Rough figures, taken from calculations and perturbed at random

Al2O3 (space group C2/m), Mg migration by the vacancy mechanism, θ-phase, on Al's site, paired with a vacancy of Al, charge -4
functional: approximate r2SCAN
migration barrier along [0 1 0]: 2.35 eV

zinc-blende InP, vacancy-mediated N diffusion on the P sublattice, singly negative
functional: approximate r2SCAN
migration barrier for 3D percolation: 1.82 eV

bcc W, vacancy-mediated Mn diffusion on the W sublattice
functional: approximate r2SCAN
migration barrier for 3D percolation: 1.56 eV

bixbyite Y2O3, migration of the Ni interstitial, net charge 0
functional: approximate r2SCAN
migration barrier for 3D percolation: 1.61 eV

monoclinic HfO2, migration of the Al interstitial, triply positive
functional: approximate r2SCAN
barrier to migration along the (1 0 0) plane: 2.31 eV

garnet Y3Al5O12, migration of the P interstitial, net charge +5
functional: approximate r2SCAN
migration barrier for 3D percolation: 3.16 eV

zinc-blende BN, migration of the Zn interstitial, doubly positive
functional: approximate r2SCAN
migration barrier for 3D percolation: 1.24 eV

rock-salt TaC, vacancy-mediated Ru diffusion on the Ta sublattice
functional: approximate r2SCAN
remark: The lowest form has the vacancy as far from the guest as the definition allows, so they may repel, and be kept together only by the definition
migration barrier for 3D percolation: 4.86 eV

AlN (space group P63mc), In migration by the vacancy mechanism, wurtzite, on Al's site, paired with a vacancy of Al, charge -3
functional: approximate r2SCAN
barrier to migration along the (0 0 1) plane: 2.49 eV

rock-salt MgO, migration of the S interstitial, net charge 0
functional: approximate r2SCAN
migration barrier for 3D percolation: 0.38 eV

rhombohedral LaAlO3, migration of the As interstitial, triply positive
functional: approximate r2SCAN
remark: At the highest saddle the closed shell isn't the lowest electronic state
migration barrier for 3D percolation: 1.17 eV

ordered crystalline InGaZnO4, migration of the Ti interstitial, net charge +4
functional: approximate HSE06
remark: In r2SCAN a form with the displaced host atom further from the guest, or the host further rearranged, lies up to 0.9 eV below the lowest compact form
migration barrier along [0 1 0]: 0.96 eV

rutile GeO2, migration of the S interstitial, doubly positive
functional: approximate r2SCAN
migration barrier along [1 1 0]: 2.58 eV

zinc-blende GaAs, migration of the Ni interstitial, net charge 0
functional: approximate r2SCAN
migration barrier for 3D percolation: 0.53 eV

fcc Ag, migration of the C interstitial
functional: approximate r2SCAN
migration barrier for 3D percolation: 0.73 eV

bcc Ta, migration of the C interstitial
functional: approximate r2SCAN
migration barrier for 3D percolation: 1.91 eV

diamond-cubic Ge, migration of the Li interstitial, singly positive
functional: approximate r2SCAN
migration barrier for 3D percolation: 1 eV

zinc-blende ZnTe, migration of the O interstitial, net charge 0
functional: approximate HSE06
migration barrier for 3D percolation: 0.57 eV

tetragonal ZrO2, migration of the Cl interstitial, singly negative
functional: approximate r2SCAN
remark: The r2SCAN search in the smaller supercell gave a path whose top lies 0.7 eV above this path's highest saddle in that same cell; With this defect the whole of the smaller supercell can distort from the tetragonal structure, and fall in r2SCAN by 1.8 eV; The lowest form's or the saddle's largest moves, in the smaller cell and then in HSE06, add up to over 0.8 Å, so HSE06's value is less sure
barrier to migration along the (0 0 1) plane: 1.24 eV